Neural-network predictions for materials that may not exist (not calculations)

| compound | symmetry | case | theory | remark | result |
|---|---|---|---|---|---|
| ZrO2 with a CdZr metal gate | - | - | ML-DFT-r2SCAN | a learned potential made the glass; this method failed a lab check | effective work function 3.7 eV |
| H2Hf3S4Se | #35 | - | ML-r2SCAN+rVV10 | - | shear modulus 34 GPa |
| Bi4Fe4O20Sr2Ta3 | #11 | - | ML-r2SCAN+U | - | hole mass 18 m_e |
| SrTiO3/La0.5Bi0.5ScO3 heterojunction, (001) orientation, at the in-plane lattice constant of Ba0.5Pb0.5TiO3 | - | - | an ML model of a dielectric-dependent hybrid+SOC | this method failed a lab check | hole barrier from the first layer into the second -0.6 eV |
| intermetallic LaNiGa2 | #107 | - | ML-DFT-r2SCAN | - | plasma frequency 4.0 eV |
| amorphous Zr14.5Hf12.9Ge3.6Nb2O67 | - | - | ML-r2SCAN+rVV10 | a learned potential made the glass | density 6.9 g/cm³ |
| cubic BeS(110) contacted by B2 HoRh(100) | - | - | ML-r2SCAN+rVV10 with HSE06 band edges | this method failed a lab check; 4f levels left out | electron barrier 1.4 eV |
| Pd4SnSi | Pmc21 | - | ML-DFT-HSE06 | - | predicted band gap 0.0 eV |
| amorphous SiO2/HfO2 gate stack with 75% Ra–25% W oxide dipole layer | - | - | ML-DFT-r2SCAN | a learned potential made the glass; this method failed a lab check; the HfO2 is largely crystalline | threshold shift -1.01 V |
| Ru (ruthenium) | #194 | isolated Ga solute atom | ML-DFT-r2SCAN | - | heat of solution from its element -0.1 eV |
| intermetallic HfIrZn | #62 | (001) facet | ML-DFT-r2SCAN | - | surface energy 1.8 J/m2 |
| ordered K0.5Li0.5PO3 | #14 | (001) facet | ML-DFT-r2SCAN | - | ionization energy 6.8 eV |
| Er3FO4 | #9 | - | ML-DFT-r2SCAN | - | hole mass 3 m_e |
| tetragonal AlInP2(112) [zincblende (110)] deposited on tetragonal InGaSb2(100) [zincblende (110)] | - | - | ML-r2SCAN+rVV10 with HSE06 band edges | - | valence offset (film less substrate) -1.0 eV |
| tetragonal ZnCN2(110) contacted by FeB-type ZrGe(001) | - | - | ML-r2SCAN+rVV10 with HSE06 band edges | this method failed a lab check | electron barrier 2.3 eV |
| Fm-3m TiC(100) on I4/mcm FeSn2(101) | - | - | ML-r2SCAN+rVV10 | this method failed a lab check | work of separation 1.6 J/m² |